Learned estimates of DFT results (not simulated directly):

| Compound | Space group | Case | Functional | Remark | Result |
|---|---|---|---|---|---|
| CaNi₂As₂ | I4/mmm, #139 | neutral Va_Ni defect, Ni-rich | ML-r²SCAN | - | defect formation energy 0.33 eV |
| AlAs0.6875P0.3125/AlAs0.3125P0.6875 on In0.75Al0.25As(001) | - | - | ML-HSE06+SOC | this method failed a lab check | hole barrier from the first layer into the second 0.07 eV |
| monolayer BiOBr on Ni(111) | - | - | ML-r2SCAN+rVV10 | - | unrelaxed work of separation 0.53 J/m² |
| MgSiS₃ | Cmcm, #63 | - | ML-r²SCAN | - | mean electron mass 0.44 m_e |
| Al0.625Ga0.375As0.5P0.375Sb0.125/GaAs on Zn0.5Mg0.5S(110) | - | - | ML-HSE06+SOC | this method failed a lab check | hole barrier from the first layer into the second -0.28 eV |
| PrW₄Si₂ | Cmmm, #65 | Pr vacancy diffusion, path: the easiest | ML-r2SCAN on a learned potential's paths | - | migration barrier 2.94 eV |
| amorphous GeAsTeSe (atomic ratio Ge:As:Te:Se = 7:14:17:62) | - | - | ML-r2SCAN+D3 | a learned potential made the glass | formation energy 0.00 eV/atom |
| LaNi₃Zn₂ | Cmmm, #65 | - | ML-r²SCAN | - | estimated band gap 0.00 eV |
| Ca₂MnV₃(10-10) surface | P6₃/mmc, #194 | - | ML-r²SCAN | - | work function 2.73 eV |
| LaTiSbO6 | P2/c | - | ML-r²SCAN | - | mean electron mass 1.98 m_e |
| crystalline W₃Al/amorphous HfO₂ interface, with 4.5 interfacial O atoms per nm² | - | - | ML-r²SCAN | a learned potential made the glass; this method failed a lab check | effective work function 4.11 eV |
| Cu₆GaO₈Cl | Fm-3m, #225 | Ca_Cu defect, defect formation energy minimized over growth conditions | ML-r2SCAN with HSE06 band edges | further charges may be stable | formation energy with Fermi level in mid gap 2.14 eV |
| K₂NpO₂Br₄ | C2/m, #12 | - | ML-r²SCAN | - | mean electron mass 10.8 m_e |
| Ba2MoO5 | Pnma | - | ML-GW (G0W0@r2SCAN) | - | estimated band gap 4.17 eV |
| Ti₆CoGa₂ | P-62m, #189 | - | ML-r²SCAN | - | estimated band gap 0.00 eV |
| Zr₈Pt₃Ag | P4/mmm, #123 | - | ML-r²SCAN | - | estimated band gap 0.00 eV |
| amorphous In80Sn13W5Mg2 oxide | - | - | ML-r2SCAN with HSE06's shift | a learned potential made the glass; this method failed a lab check | estimated Tauc gap 2.44 eV |
| Ca₂MgMoN₄ | Pmn2₁, #31 | - | ML-r²SCAN | without LO-TO splitting | top optical phonon 871 cm-1 |
| amorphous GaSiP (atomic ratio Ga:Si:P = 10:66:24) | - | - | ML-r2SCAN+D3 | a learned potential made the glass | estimated gap without tail states 1.77 eV |
| amorphous Hf₁₉.₄Si₇.₁La₅.₈Ta₁.₇O₆₆ | - | - | ML-r²SCAN | a learned potential made the glass | static dielectric constant 16.1 |
| Re | P6₃/mmc, #194 | dilute Rh impurity | ML-r²SCAN | - | heat of solution from its element -0.47 eV |
| interface between amorphous Sc₀.₈In₀.₂O₁.₅ and GaN | - | - | ML-r2SCAN with hybrid band edges | a learned potential made the glass; this method failed a lab check | electron barrier 0.73 eV |
| AlGaN₂(000-1) with a Pt overlayer | - | - | ML-r²SCAN | - | interface energy 0.26 J/m² |
| Cd2ZnTe2Se | Cmc21 | Co on Zn's site | ML-r2SCAN+rVV10 with HSE06 band edges | further charges may be stable | transition level above valence band (0/-1) 1.65 eV |